# Values estimated by a neural network for real and hypothetical materials (not simulated directly)

Compound  Symmetry  Functional  Incompressibility [GPa]
K2GeW4O15  P21  ML-DFT-r2SCAN  72